Predictions of a model fitted to DFT for real and hypothetical materials (not first-principles results).

Calculations on cubic Nb3Cd2N (niobium cadmium nitride) (No. 213) with ML-DFT-r2SCAN yield a plasma energy of 1.53 eV.
With ML-r2SCAN, from the Fermi surface, we obtain for DyFeB4 (Cmmm) an average Drude plasma frequency of 2.36 eV.
With ML-DFT-r2SCAN, we obtain for monoclinic Ca6IrAu2 intermetallic (No. 14) a plasma energy of 2.29 eV.
Calculations on Ag3Mo3Pd4Pt8 (R-3m) with ML-DFT-r2SCAN yield a plasma energy of 4.01 eV.
With ML-DFT-r2SCAN, we obtain for tetragonal Si8Ag12IrPd4 (No. 107) a plasma energy of 4.07 eV.
With ML-DFT-r2SCAN, we obtain for tetragonal Ir5ZnMo4 intermetallic (No. 123) a plasma energy of 6.61 eV.
With ML-DFT-r2SCAN, we obtain for tetragonal TiFe4P18RuRh4 (No. 119) a plasma energy of 1.55 eV.
With ML-DFT-r2SCAN, we obtain for monoclinic Hf4NSn5 (No. 12) a plasma energy of 3.63 eV.
With ML-DFT-r2SCAN, we obtain for orthorhombic Pt2FeMo intermetallic (No. 63) a plasma energy of 3.16 eV.
Calculations on orthorhombic PrEu3O8 (praseodymium europium oxide) (No. 47) with ML-DFT-r2SCAN yield a plasma energy of 1.26 eV.
With ML-DFT-r2SCAN, we obtain for cubic Ba26V8GeRuO44 (No. 225) a plasma energy of 0.43 eV.
With ML-DFT-r2SCAN, we obtain for HfAuPd4Ge2 (P6mm) a plasma energy of 4.01 eV.
With ML-DFT-r2SCAN, we obtain for orthorhombic Hf3Se2 (hafnium selenide) (No. 63) a plasma energy of 2.78 eV.
With ML-DFT-r2SCAN, we obtain for orthorhombic Sr3Zn2Ga intermetallic (No. 65) a plasma energy of 4.49 eV.
Calculations on Al3Ru6Pt2Rh5 (P2/m) with ML-r2SCAN, from the Fermi surface yield an average Drude plasma frequency of 4.12 eV.
Calculations on monoclinic La2Al2Pb3 intermetallic (No. 12) with ML-DFT-r2SCAN yield a plasma energy of 2.99 eV.
With ML-DFT-r2SCAN, we obtain for orthorhombic CaIrAl intermetallic (No. 74) a plasma energy of 4.57 eV.
Calculations on orthorhombic Sr3CuAl3Cd2 intermetallic (No. 23) with ML-DFT-r2SCAN yield a plasma energy of 3.64 eV.
With ML-DFT-r2SCAN, we obtain for Sc3RhCu2 (P-3m1) a plasma energy of 4.66 eV.
With ML-r2SCAN, from the Fermi surface, we obtain for trigonal Mg6Zn2Co3Cu5Sb8 (No. 164) an average Drude plasma frequency of 2.86 eV.
Calculations on tetragonal AlCu4Ge2 (aluminum copper germanide) (No. 136) with ML-DFT-r2SCAN yield a plasma energy of 5.21 eV.
Calculations on orthorhombic Ta4RhIr3 intermetallic (No. 47) with ML-DFT-r2SCAN yield a plasma energy of 7.05 eV.
Calculations on orthorhombic La3Ir2Si7 (lanthanum iridium silicide) (No. 65) with ML-DFT-r2SCAN yield a plasma energy of 3.64 eV.
Calculations on triclinic Sc4CuZnGa2 intermetallic (No. 2) with ML-DFT-r2SCAN yield a plasma energy of 2.75 eV.
With ML-DFT-r2SCAN, we obtain for Pt6RuAl (Fmmm) a plasma energy of 3.95 eV.
Calculations on La2Pd6AuB (R-3m) with ML-DFT-r2SCAN yield a plasma energy of 3.03 eV.
With ML-DFT-r2SCAN, we obtain for hexagonal Sc2Co12B7 (scandium cobalt boride) (No. 174) a plasma energy of 1.87 eV.
With ML-DFT-r2SCAN, we obtain for Mg6RhBi2 (P-62m) a plasma energy of 3.97 eV.
Calculations on monoclinic Ba6Al2Zn3Ga4 intermetallic (No. 12) with ML-DFT-r2SCAN yield a plasma energy of 2.10 eV.
Calculations on YCaPd2P2 (P-3m1) with ML-DFT-r2SCAN yield a plasma energy of 4.23 eV.
Calculations on cubic SrCaCdInIr3W3 (No. 216) with ML-DFT-r2SCAN yield a plasma energy of 2.59 eV.
With ML-DFT-r2SCAN, we obtain for rhombohedral Ga3Se4 (gallium selenide) (No. 166) an unscreened plasma frequency ωp from the r²SCAN functional of 3.51 eV.